# Properties predicted by machine learning for possibly hypothetical materials

With ML-DFT (r2SCAN), we obtain for a v_{S} (q = 0) center in tetragonal Al16SiTeC7S7 (space group P-4) (S-rich) a formation energy of 4.07 eV.

Calculations on CsPbBr3(110) (Pm-3m) on a Si2CN4(100) (Aea2) substrate with ML-r2SCAN+rVV10 (remark: this method failed a lab check) yield a work of separation (WoS) of 0.60 J/m2.

With ML-hybrid DFT (HSE06), we obtain for triclinic SrCuCo(PO4)2 (space group P-1) a high-frequency dielectric constant ε_∞ of 3.05.

Calculations on a stack with a mixed oxide of magnesium (75%) and tantalum (25%) between amorphous SiO2 and amorphous HfO2 with ML-DFT (r2SCAN) (remark: a learned potential made the glass; this method failed a lab check; the HfO2 is largely crystalline) yield a threshold-voltage change (ΔV_TH) of -0.256 V.

Calculations on a Cl_{O} center in rhombohedral Ca2Pt3O8 (space group R-3m) with ML-r2SCAN with HSE06 band edges (remark: further charges may be stable) yield a (+/0) thermodynamic transition level above the valence band edge of 1.34 eV.

Calculations on the Mo host with Sb solute at T = 750 K with ML-DFT (r2SCAN) yield a GB segregation free energy of -1.10 eV.

With ML-r2SCAN+rVV10 with HSE06 band edges, we obtain for a Cs_{Li} center in cubic Cs2LiErCl6 (space group Fm-3m) (remark: further charges may be stable; 4f levels left out) a (+/0) thermodynamic transition level above the valence band edge of 1.55 eV.

Calculations on rhombohedral La6ZnGa4CoRh2 (space group R-3m) with ML-DFT (r2SCAN) yield a plasma energy ħω_p of 2.55 eV.

Calculations on BaPdHf11 (space group C2/m) with ML-DFT (r2SCAN) yield a plasma energy ħω_p of 2.31 eV.

With ML-r2SCAN+rVV10 with HSE06 band edges, we obtain for Fm-3m Au(111) on R-3m B(11-20) (remark: this method failed a lab check) an E_c − E_F at the interface of 2.15 eV.

With ML-r2SCAN+rVV10 with HSE06 band edges, we obtain for the V3B4(001) (Immm)/Si2N2O(110) (Cmc21) interface (remark: this method failed a lab check) an E_c − E_F at the interface of 3.41 eV.

Calculations on the (1 1 0) surface of cubic Ce9VGa3N4 (space group Pm-3m) with ML-DFT (r2SCAN) yield a surface formation energy of 1.12 J/m2.

With ML-DFT (r2SCAN), we obtain for tetragonal MgCaO2 (space group I-42d) a static dielectric constant of 7.5.

With ML-r2SCAN+rVV10, we obtain for triclinic C3F7MnN2O2S (space group P-1) a hole mass of 16.2 m0.

Calculations on the (31-1) surface of Cs2MnWN4 (space group Cm) with ML-r2SCAN+rVV10 yield a surface formation energy of 0.59 J/m2.

With ML-r2SCAN+rVV10, we obtain for monoclinic Mg4Si3Hg8Te18 (space group Cc) an E_f of -0.33 eV per atom.

With ML-DFT (r2SCAN), we obtain for orthorhombic La3GaN (space group Cmcm) an E_f of -0.88 eV per atom.

With ML-DFT (r2SCAN), we obtain for AlW deposited on HfO2, with 2 O/nm² at the interface (remark: a learned potential made the glass; this method failed a lab check) a Φ_m,eff of 3.77 eV.

Calculations on F-43m GaSb(110) on I4/mmm Pr2O2Te(101), fit 2 with ML-r2SCAN+rVV10 (remark: this method failed a lab check) yield a work of separation (WoS) of 0.35 J/m2.

Calculations on tetragonal LaScNi2 (space group P4/mmm) with ML-DFT (r2SCAN) yield a bulk elastic modulus of 83 GPa.

Calculations on monoclinic GaFe4Co8Rh7 (space group Cm) with ML-DFT (r2SCAN) yield a plasma energy ħω_p of 4.49 eV.

Calculations on Fm-3m SrO(100) on P-3m1 SrZn2P2(10-11) with ML-r2SCAN+rVV10 with HSE06 band edges yield an E_v(film) - E_v(substrate) of -2.61 eV.

With ML-r2SCAN+rVV10, we obtain for triclinic C14H10N4O4 (space group P-1) a hole mass of 6.6 m0.

With ML-r2SCAN with hybrid band edges, we obtain for the Ti0.6Sr0.4O1.6/4H-SiC insulator-semiconductor interface (remark: a learned potential made the glass; this method failed a lab check) a conduction-edge offset (insulator relative to the semiconductor) of -0.09 eV.

Calculations on the (0 1 1) surface of monoclinic Y4Cu6Ge5Pt8 (space group Pm) with ML-DFT (r2SCAN) yield a surface formation energy of 1.35 J/m2.

With ML-r2SCAN+rVV10 with HSE06 band edges, we obtain for the Mg(10-11) (P63/mmc)/BaBr2(001) (Pnma) interface (remark: this method failed a lab check) an E_c − E_F at the interface of 1.50 eV.

With ML-DFT (r2SCAN), we obtain for tetragonal VNiPt14 (space group P4/mmm) an E_f of -0.16 eV per atom.

With ML-r2SCAN+rVV10, we obtain for triclinic LaTa2NbN6 (space group P1) a predicted band gap of 1.44 eV.

Calculations on a-SiTiON (28.8 at.% Si, 5.1 at.% Ti, 62.8 at.% O and 3.3 at.% N) with ML-DFT (r2SCAN) (remark: a learned potential made the glass) yield a predicted band gap E_g including band-tail states of 2.88 eV.

With ML-DFT (r2SCAN), we obtain for tetragonal LaCoSiN (space group P4/nmm) a bulk elastic modulus of 149 GPa.

With ML-r2SCAN+rVV10 with HSE06 band edges, we obtain for Cu(100)/1L-SnS (remark: this method failed a lab check) an E_c − E_F at the interface of 0.76 eV.

With ML-r2SCAN+rVV10 with HSE06 band edges, we obtain for a Bi2O3(010) (P21/c)/Bi2Te3(0001) (R-3m) stack, lattice match 2 an E_v(film) - E_v(substrate) of -0.53 eV.